Q: What does ML-r2SCAN+rVV10 with HSE06 band edges give for a film of sillenite Bi12GeO20 (100) on monoclinic tantalum oxynitride (100)?
A: The barrier height for holes going from Bi12GeO20 to TaON is -0.25 eV.